{"formula": "ordered Ga0.5Al0.5Sb", "sg": "P-4m2", "xc": "ML-r2SCAN+rVV10", "vibrational free energy (298 K) [meV/atom]": -25}